compound; symmetry; method; estimated band gap [eV]
LuZrRu2; Fm-3m; ML-HSE; 0.0
Y5HfAlCoCu2; Immm; ML-r²SCAN; 0.0